Approximate values from a learned model for known or invented materials (not calculations)

ML-DFT-r2SCAN run on amorphous SiO2/HfO2 with an oxide layer of 75% B and 25% Mg (remark: a learned potential made the glass; this method failed a lab check; the HfO2 is largely crystalline) finished: threshold shift = -0.269 V